Estimated by a model fitted to DFT

Within ML-predicted r²SCAN+rVV10, cubic LiCl (100) covered by cubic Nb3Ge (100) (remark: this method failed a lab check: work of separation) is found to have a work of separation of 0.6 J/m².

tetragonal Mo5Ge3 (100) covered by bcc Nb (100) was studied in ML-predicted r²SCAN+rVV10, where its work of separation equals 3.3 J/m².

Within ML-predicted r²SCAN+rVV10, tetragonal Mo3B2 (100) covered by orthorhombic BaAg2 (112) is found to have a work of separation of 2.1 J/m².

orthorhombic YCuS2 (100) covered by tetragonal SrS2 (100) was studied in ML-predicted r²SCAN+rVV10, where its work of separation equals 1.2 J/m².

Within ML-predicted r²SCAN+rVV10, tetragonal NaMgAs (101) covered by fcc Pt (100) (remark: this method failed a lab check: work of separation) is found to have a work of separation of 2 J/m².

orthorhombic YSi (010) covered by cubic Fe4N (110) was studied in ML-predicted r²SCAN+rVV10, where its work of separation equals 3 J/m².

Within ML-predicted r²SCAN+rVV10, cubic TiRu (110) covered by hexagonal Ti5Si3 (10-10) is found to have a work of separation of 5.1 J/m².

B2 TbMg (100) covered by cubic YIr2 (100) was studied in ML-predicted r²SCAN+rVV10, where its work of separation equals 3.9 J/m².

Within ML-predicted r²SCAN+rVV10, hexagonal LaGa2 (10-12) covered by C15 HfMo2 (100) is found to have a work of separation of 3 J/m².

P63/mmc Ti2AlN(10-10) on P63/mmc Er(0001) was studied in ML-predicted r²SCAN+rVV10, where its work of separation equals 2.3 J/m².

Pm-3m MgPd(111) on Pmmn Cu3Sn(021) was studied in ML-predicted r²SCAN+rVV10, where its work of separation equals 2.6 J/m².

Pnnm PtGe2(010) on Pm-3m SmRh(110) was studied in ML-predicted r²SCAN+rVV10, where its work of separation equals 2.5 J/m².

Ru (0001) deposited on RhSi (001) was studied in ML-predicted r²SCAN+rVV10 (remark: this method has passed no lab check, and failed one on pairs that react), where its work of separation equals 4.2 J/m².

zinc-blende ZnTe (100) covered by cubic GaN (110) was studied in ML-predicted r²SCAN+rVV10, where its work of separation equals 1.1 J/m².

orthorhombic FeAl6 (100) covered by tetragonal Nb3B2 (110) was studied in ML-predicted r²SCAN+rVV10, where its work of separation equals 3.7 J/m².

cubic CdSe (110) covered by tetragonal AlInAs2 (100) [zincblende (110)] was studied in ML-predicted r²SCAN+rVV10, where its work of separation equals 1.4 J/m².

Within ML-predicted r²SCAN+rVV10, hexagonal MoSe2 (0001) covered by rhombohedral PtTe (0001) (remark: this method failed a lab check: work of separation) is found to have a work of separation of 0.4 J/m².

fcc Co (111) covered by hexagonal Ta5N6 (0001) was studied in ML-predicted r²SCAN+rVV10, where its work of separation equals 3 J/m².

fcc Pd (111) covered by orthorhombic Ni3B (010) was studied in ML-predicted r²SCAN+rVV10, where its work of separation equals 4.2 J/m².

orthorhombic Ti3B4 (001) covered by hexagonal PdTe (10-11) was studied in ML-predicted r²SCAN+rVV10, where its work of separation equals 3.1 J/m².

Within ML-predicted r²SCAN+rVV10, Pnma Cr3C2(100) on Ibam SiS2(010) (remark: this method failed a lab check: work of separation) is found to have a work of separation of 1.6 J/m².

cubic K2O (110) covered by zinc-blende AlSb (110) was studied in ML-predicted r²SCAN+rVV10, where its work of separation equals 1.7 J/m².

Within ML-predicted r²SCAN+rVV10, cubic LaNi2 (100) covered by orthorhombic HfSi (210) is found to have a work of separation of 3 J/m².

tetragonal AgInS2 (110) covered by antifluorite K2Te (110) was studied in ML-predicted r²SCAN+rVV10, where its work of separation equals 0.6 J/m².

rhombohedral LaAlO3 (01-12) covered by body-centered tetragonal In (001) was studied in ML-predicted r²SCAN+rVV10 (remark: this method failed a lab check: work of separation), where its work of separation equals 1.2 J/m².

orthorhombic MgTe2O5 (001) covered by hexagonal Ni3N (11-21) was studied in ML-predicted r²SCAN+rVV10 (remark: this method failed a lab check: work of separation), where its work of separation equals 0.7 J/m².

monoclinic TaAs2 (10-1) covered by cubic V3Sb (100) was studied in ML-predicted r²SCAN+rVV10, where its work of separation equals 2.6 J/m².

I4/mcm V5Si3(100) on Pm-3m LaSn3(100) was studied in ML-predicted r²SCAN+rVV10, where its work of separation equals 3.3 J/m².

tetragonal CdSiAs2 (101) covered by tetragonal BaNb4O6 (001) was studied in ML-predicted r²SCAN+rVV10 (remark: this method failed a lab check: work of separation), where its work of separation equals 0.6 J/m².

cubic KZnF3 (100) covered by tetragonal TiAl (101) was studied in ML-predicted r²SCAN+rVV10 (remark: this method failed a lab check: work of separation), where its work of separation equals 1.6 J/m².

Within ML-predicted r²SCAN+rVV10, tetragonal BaZrN2 (001) covered by fcc Cu (100) (remark: this method failed a lab check: work of separation) is found to have a work of separation of 1 J/m².

orthorhombic SrHfO3 (010) covered by orthorhombic Rb2Se3 (010) was studied in ML-predicted r²SCAN+rVV10, where its work of separation equals 0.8 J/m².